{"compound": "a-ZrO2 with a BiHf metal gate", "method": "ML-DFT (r2SCAN)", "remark": "a learned potential made the glass", "unrelaxed work of separation [J/m²]": 1.83}
{"compound": "glassy La0.87Hf0.13O1.565", "method": "ML-r²SCAN+rVV10", "remark": "a learned potential made the glass", "density [g/cm³]": 6.63}
{"compound": "CaC6", "space_group": "R-3m", "system": "C migration by the vacancy mechanism, path: the easiest", "method": "ML-r²SCAN on a learned potential's paths", "migration barrier [eV]": 1.50}
{"compound": "HfAl3 on AlP(110)", "method": "ML-DFT (r2SCAN)", "interface energy [J/m²]": 1.24}
{"compound": "Si2As2O7", "space_group": "P-1", "method": "ML-r²SCAN+rVV10", "formation energy [eV/atom]": -2.20}
{"compound": "Pm-3m SrHg(111) on Pc Ag2ZnSiO4(010)", "method": "ML-r²SCAN+rVV10 with HSE06 band edges", "remark": "this method failed a lab check", "electron barrier [eV]": 0.18}
{"compound": "Y-doped W at 550 K", "method": "ML-DFT (r2SCAN)", "free energy of segregation to grain boundaries [eV]": -1.87}
{"compound": "glassy Ti0.44Si0.37Y0.19OxNy (N/(N+O) = 0.3)", "method": "ML-DFT (r2SCAN)", "remark": "a learned potential made the glass", "formation energy [eV/atom]": -2.53}
{"compound": "BaPt2In2", "space_group": "P4/nmm", "method": "ML-DFT (r2SCAN)", "plasma frequency [eV]": 4.26}
{"compound": "BiSiN3", "space_group": "P6/mmm", "system": "(0001)-oriented surface", "method": "ML-DFT (r2SCAN)", "surface energy [J/m2]": 0.37}
{"compound": "glassy Ge25P19S43Te13", "method": "ML-r²SCAN+rVV10", "remark": "a learned potential made the glass", "Young's modulus [GPa]": 21.3}
{"compound": "Pt2Si/Ge(110) interface", "method": "ML-r²SCAN with HSE06 band edges", "remark": "this method failed a lab check", "electron barrier [eV]": 0.63}
{"compound": "ThONH", "space_group": "P2_1/m", "method": "ML-DFT (r2SCAN)", "remark": "without LO-TO splitting", "highest zone-center phonon [cm-1]": 3330}
{"compound": "CsGeMnCl6", "space_group": "Imma", "method": "ML-r²SCAN+U", "hole mass [m_e]": 1.33}
{"compound": "CaZnAsI", "space_group": "R-3m", "method": "ML-r²SCAN+rVV10", "electron effective mass [m_e]": 0.202}
{"compound": "Sr4Ge2Se3", "space_group": "Cc", "method": "ML-r²SCAN+rVV10", "hole mass [m_e]": 1.48}
{"compound": "amorphous Al83Zr9W8 oxide", "method": "ML-r²SCAN+rVV10", "remark": "a learned potential made the glass", "density [g/cm³]": 3.95}
{"compound": "Hf3AlN(001)/cubic Sn(100) interface", "method": "ML-r²SCAN+rVV10 with HSE06 band edges", "remark": "this method failed a lab check", "electron barrier [eV]": 0.29}
{"compound": "Cu3NiSe4", "space_group": "I-42m", "method": "ML-DFT (r2SCAN)", "bulk modulus [GPa]": 78}
{"compound": "Gd3Al5O12", "space_group": "Ia-3d", "system": "Mg on Gd's site", "method": "ML-DD-RSH-CAM", "remark": "further charges may be stable", "transition level above valence band (0/-1) [eV]": 2.25}
{"compound": "In0.3125Ga0.6875As0.3125Sb0.6875/Hg0.6875Zn0.3125Te on Cd0.8125Mg0.1875Te(001)", "method": "ML-HSE06 with spin–orbit coupling", "remark": "this method failed a lab check", "hole barrier from the first layer into the second [eV]": 0.32}
{"compound": "CaTi2TeO8", "space_group": "C2/m", "system": "(0 0 1)-oriented surface, from the bulk band edges", "method": "ML-DFT (r2SCAN)", "ionization potential [eV]": 5.40}
{"compound": "TaPt2", "space_group": "Immm", "method": "ML-DFT (r2SCAN)", "resistivity at 300 K [μΩ cm]": 13.5}
{"compound": "Na2HGeTe3O12F", "space_group": "Cm", "method": "ML-HSEsol", "estimated band gap [eV]": 2.92}